SrP10 [Cmc21] | ML-HSE06 | high-frequency dielectric constant: 8.3
dibarium trisilicate [P21/c], ruthenium in an interstitial position, optimal growth conditions for forming the defect | ML-r2SCAN with HSE06 band edges (remark: further charges may be stable) | formation energy for EF in the middle of the band gap: 3.68 eV
amorphous Se38Ge23Te22As17 | ML-r2SCAN+rVV10 (remark: a learned potential made the glass) | per-atom formation energy: -0.06 eV per atom
N2H3I3 [P21/m], vacant nitrogen site | ML-DD-RSH-CAM (remark: further charges may be stable) | (0/+) level relative to the valence band maximum: 0.76 eV
FeScSe3 [Fmm2] | ML-r2SCAN+rVV10 | valence-band hole effective mass: 0.79 m_e
Cs3RhH6 [P212121] | ML-r2SCAN | conduction-band effective mass: 1.14 m_e
(001)-oriented Hf12MgInN16 surface [P4/nmm] | ML-r2SCAN | surface energy σ: 0.72 J m-2
Ba2Ca4AlSb3S6 [Cmc21] | ML-r2SCAN+rVV10 | conduction-band effective mass: 0.33 m_e
Co2NiSi2 [Immm] | ML-r2SCAN | bulk resistivity at room temperature: 12.3 μΩ-cm
Ba3(TaO4)2 [R-3m] | ML-r2SCAN (remark: without LO-TO splitting) | highest optical phonon frequency at Γ: 868 cm-1
LaAsSe5S [P-1], arsenic–lanthanum anti-site defect pair, charge: 0 | ML-r2SCAN | antisite pair formation energy (nearby sites): 1.27 eV
K3GePo3 [P21/c], hydrogen in an interstitial position | an ML model of the study of a defect (r2SCAN+rVV10, against HSE06's band edges) (remark: further charges may be stable) | ΔHf of the defect at EF = E_VBM + Eg/2 in its most favorable growth limit: 1.50 eV